Machine-learning estimates, not calculations

At the ML-predicted r2SCAN+rVV10 level, Fm-3m NaH(100) on P-3m1 CaMg2N2(10-11) shows a work of separation of 0.86 J/m². At the ML-predicted r2SCAN+rVV10 level, Gd₂BiO₂(001) grown on tetragonal HfO₂(001) (remark: this method failed a lab check: work of separation) shows a work of separation of 1.93 J/m². At the ML-predicted r2SCAN+rVV10 level, YCuS₂(001) grown on SrMg₂As₂(0001) shows a work of separation of 0.68 J/m². According to ML-predicted r2SCAN+rVV10, TaON(100) grown on HfO₂(010) (Pbca) has a work of separation of 3.66 J/m². At the ML-predicted r2SCAN+rVV10 level, Mn₅Ge₃(10-10) grown on ScNi₂(100) shows a work of separation of 3.3 J/m². At the ML-predicted r2SCAN+rVV10 level, Cr(111) grown on TbHg(110) shows a work of separation of 2.87 J/m². According to ML-predicted r2SCAN+rVV10, SrGeTeO₆(0001) grown on ZnSiO₃(100) has a work of separation of 1.83 J/m². At the ML-predicted r2SCAN+rVV10 level, I4/m Ti5Te4(110) on Cmcm YGe(111) shows a work of separation of 1.03 J/m². According to ML-predicted r2SCAN+rVV10, P4/mbm Mo3B2(100) on Cmcm LaRh(010) has a work of separation of 2.74 J/m². According to ML-predicted r2SCAN+rVV10, a Na(110) coating on Ca-terminated orthorhombic perovskite-structured CaTiO₃(010) (remark: this method failed a lab check: a work of adhesion's change between two substrates) has a work of separation of 0.48 J/m². At the ML-predicted r2SCAN+rVV10 level, Pt₂Si(101) grown on YGe₃(001) shows a work of separation of 2.65 J/m². At the ML-predicted r2SCAN+rVV10 level, Pm(0001) grown on ThTe(110) shows a work of separation of 1.89 J/m². At the ML-predicted r2SCAN+rVV10 level, RuAl(110) grown on CrBr₃(0001) (remark: this method failed a lab check: work of separation) shows a work of separation of 0.45 J/m². At the ML-predicted r2SCAN+rVV10 level, Au(110) grown on NbC(100) shows a work of separation of 1.8 J/m². According to ML-predicted r2SCAN+rVV10, Fm-3m Co(100) on Pnnm FeSe2(010) (remark: this method failed a lab check: work of separation) has a work of separation of 2.18 J/m². According to ML-predicted r2SCAN+rVV10, CoSi₂(110) grown on ScB₁₂(110) has a work of separation of 4.06 J/m². According to ML-predicted r2SCAN+rVV10, LaZn₅(0001) grown on monoclinic MoO₂(10-1) has a work of separation of 2.02 J/m². According to ML-predicted r2SCAN+rVV10, LaCu₂(0001) grown on CaF₂(111) (remark: this method failed a lab check: work of separation) has a work of separation of 0.48 J/m². At the ML-predicted r2SCAN+rVV10 level, V(100) grown on monoclinic Ga₂O₃(100) (remark: this method failed a lab check: work of separation) shows a work of separation of 2.67 J/m². According to ML-predicted r2SCAN+rVV10, ScB₂(11-20) grown on Ag₄SiO₄(111) (remark: this method failed a lab check: work of separation) has a work of separation of 3.14 J/m². According to ML-predicted r2SCAN+rVV10, TiC(100) grown on Ni(100) has a work of separation of 3.59 J/m². At the ML-predicted r2SCAN+rVV10 level, TiAl(101) grown on MoSi₂(101) shows a work of separation of 3.4 J/m². According to ML-predicted r2SCAN+rVV10, RbTbSe₂(10-14) grown on K₂Pt(110) has a work of separation of 0.56 J/m². At the ML-predicted r2SCAN+rVV10 level, Cmcm NiB(111) on I4/mmm In(101) shows a work of separation of 1.63 J/m².